Machine-learning estimates, not calculations

We ran ML-predicted r2SCAN+rVV10 on the Fm-3m CeO₂ (110)/P4₂/mnm Bi₂MgO₆ (110) interface and found that its work per unit area to separate the interface into two free surfaces is 1.41 J m-2.

When the P4/nmm WO₃ (001)/Fm-3m Cs₂ZrCl₆ (100) interface is calculated with ML-predicted r2SCAN+rVV10, the work per unit area to separate the interface into two free surfaces is 0.15 J m-2.

We ran ML-predicted r2SCAN+rVV10 on the Pm-3m ErMg (110)/Im-3m Cr (111) interface and found that its work per unit area to separate the interface into two free surfaces is 2.79 J m-2.

We ran ML-predicted r2SCAN+rVV10 on the I4₁md NbAs (101)/P6₃/mmc Mg (0001) interface and found that its work per unit area to separate the interface into two free surfaces is 2.02 J m-2.

When P-43m Cu3TaSe4(100) on I41/a BaWO4(001) is calculated with ML-predicted r2SCAN+rVV10, the work per unit area to separate the interface into two free surfaces is 0.73 J m-2.

When the P6₃/mmc C (0001)/I4/mmm Ca₄Bi₂O (001) interface is calculated with ML-predicted r2SCAN+rVV10 (remark: this method failed a lab check: work of separation), the work per unit area to separate the interface into two free surfaces is 0.3 J m-2.

We ran ML-predicted r2SCAN+rVV10 on the Pna2₁ BeSiN₂ (010)/P2₁/m TiS₃ (10-1) interface and found that its work per unit area to separate the interface into two free surfaces is 0.39 J m-2.

We ran ML-predicted r2SCAN+rVV10 on I-42d MgGeP2(101) on R-3m CuGaO2(01-12) and found that its work per unit area to separate the interface into two free surfaces is 1.16 J m-2.

We ran ML-predicted r2SCAN+rVV10 on the P4/mmm CuAu (001)/P4₂/mnm CoGa₃ (001) interface and found that its work per unit area to separate the interface into two free surfaces is 3.21 J m-2.

We ran ML-predicted r2SCAN+rVV10 on the P6/mmm VB₂ (10-11)/P6/mmm BaAg₅ (0001) interface and found that its work per unit area to separate the interface into two free surfaces is 2.09 J m-2.

When the R-3m Ca₂Pt₃O₈ (0001)/P4₂/nmc ZrO₂ (101) interface is calculated with ML-predicted r2SCAN+rVV10, the work per unit area to separate the interface into two free surfaces is 0.6 J m-2.

We ran ML-predicted r2SCAN+rVV10 on AgMg(110) on ZrO2(001) (tetragonal zirconia structure) (remark: this method failed a lab check: a work of adhesion's change between two substrates) and found that its reversible work per unit area to separate the interface into two free surfaces is 1.05 J m-2.

When the FeSi-type RhSi (001)–Sb (0001) interface is calculated with ML-predicted r2SCAN+rVV10 (remark: this method has passed no lab check, and failed one on pairs that react), the reversible work per unit area to separate the interface into two free surfaces is 1.19 J m-2.

When the Pnma TiSi (001)/C2/m NbSb₂ (10-1) interface is calculated with ML-predicted r2SCAN+rVV10, the work per unit area to separate the interface into two free surfaces is 1.59 J m-2.

We ran ML-predicted r2SCAN+rVV10 on the P6₃/mmc Re (0001)/I4/mmm Sr₄P₂O (101) interface (remark: this method failed a lab check: work of separation) and found that its work per unit area to separate the interface into two free surfaces is 1.89 J m-2.

When the Cmcm Hf₃AlN (021)/Fm-3m Th (100) interface is calculated with ML-predicted r2SCAN+rVV10, the work per unit area to separate the interface into two free surfaces is 2.98 J m-2.

When P63/mmc Ti(10-10) on P2/c MgWO4(010) is calculated with ML-predicted r2SCAN+rVV10 (remark: this method failed a lab check: work of separation), the work per unit area to separate the interface into two free surfaces is 2.81 J m-2.

We ran ML-predicted r2SCAN+rVV10 on the P4₂/mnm Bi₂MgO₆ (110)/Pn-3m SiC₂N₄ (110) interface and found that its work per unit area to separate the interface into two free surfaces is 0.68 J m-2.

We ran ML-predicted r2SCAN+rVV10 on the F-43m ZnS (110)/P-4m2 Ga₂AsP (100) [zincblende (110)] interface and found that its work per unit area to separate the interface into two free surfaces is 1.6 J m-2.

When the C (001) (diamond type)–CuAu (101) interface is calculated with ML-predicted r2SCAN+rVV10 (remark: this method failed its lab check), the reversible work per unit area to separate the interface into two free surfaces is 2.36 J m-2.

When the Fddd TiSi₂ (010)/Pm-3m LuPd (100) interface is calculated with ML-predicted r2SCAN+rVV10, the work per unit area to separate the interface into two free surfaces is 2.95 J m-2.

We ran ML-predicted r2SCAN+rVV10 on the I4/mcm Ta₂Ni (110)/P6₃mc CuI (10-10) interface (remark: this method failed a lab check: work of separation) and found that its work per unit area to separate the interface into two free surfaces is 2.59 J m-2.

We ran ML-predicted r2SCAN+rVV10 on Fm-3m K2PdCl6(111) on Pbam Ca2SnO4(010) and found that its work per unit area to separate the interface into two free surfaces is 0.87 J m-2.

When the P-3m1 La₂O₃ (0001)/Immm LiC (101) interface is calculated with ML-predicted r2SCAN+rVV10, the work per unit area to separate the interface into two free surfaces is 0.61 J m-2.